Approximate values: calculated results with some random noise added.

For the unrelaxed work of separation of monolayer PbI2 on TiN(100), approximate r2SCAN+rVV10 yields about 0.4 J/m².
For O-site N neighboring In-site Zn in bixbyite In$_{2}$O$_{3}$, the approximate hybrid DFT (HSE06) transition level above valence band (+4/+3) is about 1.37 eV.
We consider Si in place of Al or Ga at the interface of Al0.25Ga0.75N on GaN(0001) (2.85×10¹⁴ per cm²), for which the approximate DFT (r2SCAN) segregation energy (from the interior of Al0.25Ga0.75N) is about -0.01 eV.
For Hf-site Sr neighboring Hf-site W in HfO$_{4}$Zr (Pc, monoclinic, an ordered alloy), the binding energy (positive if they attract) (between neutral defects) at the approximate hybrid DFT (HSE06) level of theory is about 5.23 eV.
The predicted hole barrier from the first layer into the second for Al$_{0.25}$Ga$_{0.75}$As/In$_{0.4375}$Al$_{0.5625}$P, coherently strained to (110)-oriented GaAs, using approximate HSE06 with spin–orbit coupling, is about 0.6 eV.
